{"formula": "β-Al0.75In0.5Ga0.75O3/β-Al1.5In0.5O3 on β-Al0.25Ga1.75O3(010)", "xc": "an ML model of a dielectric-dependent hybrid + spin-orbit coupling", "remark": "this method failed a lab check", "valence band offset of β-Al0.75In0.5Ga0.75O3 with respect to β-Al1.5In0.5O3 [eV]": 0.3}
{"formula": "BaAgB3S6", "sg": "Cc", "xc": "ML-HSE", "clamped-ion dielectric permittivity ε(∞)": 4.3}
{"formula": "NaGaO2", "sg": "R-3m", "case": "Na vacancy (V(Na)) diffusion, ion charge: 1, path: the easiest", "xc": "ML-HSE06 on a learned potential's paths", "migration energy ΔE_m [eV]": 0.5}
{"formula": "Cr2GaC", "sg": "P6_3/mmc", "case": "neutral point defect V(C), carbon-rich environment", "xc": "ML-r²SCANh", "ΔE_f [eV]": 1.4}